Calculated results with some random noise added

Within approximate HSE06, O on N's site next to Si on Al's site in wurtzite AlN (P63mc) is found to have a binding energy (positive if they attract) (between neutral defects) of 1.69 eV.
Within approximate HSE06, Li on Ga's site next to Zr on Ga's site in β-Ga2O3 (C2/m) is found to have a binding energy (positive if they attract) (Fermi level at the host's own trapped hole's level) of -0.42 eV.